{"formula": "Pr3BiTe2", "sg": "Immm, No. 71", "xc": "ML-DFT-r2SCAN", "modulus of rigidity (G) [GPa]": 29}
{"formula": "La5Th3Ga6", "sg": "R3, No. 146", "xc": "ML-DFT-r2SCAN", "formation enthalpy [eV/atom]": -0.5}
{"formula": "Te2SO7", "sg": "Pmn21, No. 31", "xc": "ML-DFT-HSE06", "electronic part of the relative permittivity (εel)": 3.6}
{"formula": "amorphous Si69Ta22Y9 oxide", "xc": "an ML model of a learned potential", "ρ [g/cc]": 3.5}
{"formula": "Co2SnO4", "sg": "Imma, No. 74", "case": "paired Sn-on-Co and Co-on-Sn antisites, charge: 0", "xc": "ML-DFT-r2SCAN", "defect formation energy E_form of a closely spaced antisite pair [eV]": 1.4}
{"formula": "Cr3O4 (trichromium tetroxide)", "sg": "I41/amd, No. 141", "xc": "ML-DFT-r2SCAN", "remark": "without LO-TO splitting", "highest Γ-point phonon frequency [cm^-1]": 659}
{"formula": "LiBaSb(011)", "sg": "P21/c, No. 14", "case": "from the bulk band edges", "xc": "ML-DFT-HSE06", "valence band maximum below the vacuum level [eV]": 3.1}
{"formula": "amorphous arsenic-antimony-sulfur (18 at.% As, 11 at.% Sb and 71 at.% S)", "xc": "an ML model of a learned potential", "ρ [g/cc]": 3.0}
{"formula": "TiAsH", "sg": "P-6m2", "xc": "ML-HSE06 with spin-orbit coupling", "predicted bandgap [eV]": 0.0}
{"formula": "BaFe2O(GaO3)2", "sg": "R-3c", "case": "neutral O vacancy, O-rich", "xc": "ML-DFT-r2SCAN", "formation enthalpy [eV]": 3.7}
{"formula": "Sc4Mg3Zr", "sg": "P4/mmm, No. 123", "xc": "ML-DFT-r2SCAN", "modulus of rigidity (G) [GPa]": 31}
{"formula": "BaBi6O4(TaO4)4", "sg": "P4/mmm, No. 123", "case": "antisite barium on the bismuth sublattice", "xc": "ML-r2SCAN with HSE06 band edges", "remark": "further charges may be stable", "(0/-1) thermodynamic transition level above the valence band edge [eV]": 0.4}
{"formula": "InAs/In0.3125Al0.6875As0.5625Sb0.4375 on GaAs(110)", "xc": "ML-HSE06 + SOC", "remark": "this method failed a lab check", "conduction-band offset (In0.3125Al0.6875As0.5625Sb0.4375 minus InAs) [eV]": 0.6}
{"formula": "LaHfO2N (lanthanum hafnium oxynitride)", "sg": "C2/c, No. 15", "case": "(53-1) surface plane", "xc": "ML-DFT-r2SCAN", "valence band maximum below the vacuum level [eV]": 4.8}
{"formula": "Y2CoSnO6", "sg": "P21/c, No. 14", "xc": "ML-r2SCAN+U", "remark": "without LO-TO splitting", "highest Γ-point phonon frequency [cm^-1]": 649}
{"formula": "β-AlGaO3/β-Al0.75Ga1.25O3 on β-Al1.5Ga0.5O3(−201)", "xc": "an ML model of a dielectric-dependent hybrid + SOC", "remark": "this method failed a lab check", "valence-band offset (β-AlGaO3 minus β-Al0.75Ga1.25O3) [eV]": -0.1}
{"formula": "amorphous Hf40Al33Ta27 oxide", "xc": "ML-r2SCAN+rVV10", "remark": "a learned potential made the glass", "elastic modulus (E) [GPa]": 134}
{"formula": "Sr6Ag5In", "sg": "P4/nmm, No. 129", "xc": "ML-DFT-r2SCAN", "formation enthalpy [eV/atom]": -0.3}
{"formula": "ordered In0.875Al0.125P", "sg": "F-43m, No. 216", "case": "palladium on the aluminum site, under the most favorable growth conditions for the defect", "xc": "ML-r2SCAN+rVV10 with HSE06 band edges", "remark": "further charges may be stable", "formation energy with the Fermi level at midgap [eV]": 2.1}
{"formula": "AlGaSb (Al content 93.75%)/AlSb heterojunction on a (001) InAs substrate", "xc": "ML-HSE06 + SOC", "remark": "this method failed a lab check", "conduction-band offset (AlSb minus Al0.9375Ga0.0625Sb) [eV]": 0.0}
{"formula": "CaBiF5", "sg": "C2/c, No. 15", "xc": "ML-DFT-HSE06", "electronic part of the relative permittivity (εel)": 2.4}
{"formula": "RbAuF6", "sg": "R-3, No. 148", "case": "neutral gold vacancy, Au-rich regime", "xc": "ML-DFT-r2SCAN", "formation enthalpy [eV]": 9.2}
{"formula": "KAl2Ge2", "sg": "I4/mmm", "case": "K migration by the vacancy mechanism, path: the easiest", "xc": "ML-r2SCAN on a learned potential's paths", "E_mig [eV]": 0.8}
{"formula": "La16Lu7Al8CrO8", "sg": "P3m1, No. 156", "xc": "ML-DFT-r2SCAN", "formation enthalpy [eV/atom]": -1.4}
{"formula": "PtS (platinous sulfide)", "sg": "P42/m, No. 84", "case": "germanium interstitial defect", "xc": "an ML model of the study of a defect (r2SCAN, against HSE06's band edges)", "remark": "further charges may be stable", "formation energy of the defect with the Fermi level at mid-gap, under growth conditions that favour it [eV]": 2.7}
{"formula": "SrAl2SiS6", "sg": "Cmce, No. 64", "xc": "ML-DFT-r2SCAN", "modulus of rigidity (G) [GPa]": 20}
{"formula": "Fe4NiRu2Au", "sg": "R-3m, No. 166", "xc": "ML-DFT-HSE06", "predicted bandgap [eV]": 0.0}
{"formula": "Hf2N2Se", "sg": "P63/mmc, No. 194", "case": "tantalum on the hafnium site", "xc": "ML-DFT-HSE06", "remark": "further charges may be stable", "(0/-1) thermodynamic transition level above the valence band edge [eV]": 1.8}
{"formula": "Mg2ZrMoO6", "sg": "R-3m, No. 166", "xc": "ML-DFT-r2SCAN", "modulus of rigidity (G) [GPa]": 82}
{"formula": "InGaN2(110) [Pmc21] [wurtzite (10-10)]/BN(110) [F-43m] junction", "xc": "ML-r2SCAN+rVV10 with HSE06 band edges", "valence-band offset (InGaN2 minus BN) [eV]": 0.4}
{"formula": "HoCuGe", "sg": "P63mc", "xc": "ML-DFT-r2SCAN", "Drude plasma frequency calculated with r2SCAN [eV]": 2.0}
{"formula": "ZrSe3(001) [P21/m] covered by Ga2AsP(001) [P-4m2] [zincblende (100)]", "xc": "ML-r2SCAN+rVV10", "remark": "this method failed a lab check", "ideal work of separation (W_sep) [J/m2]": 0.4}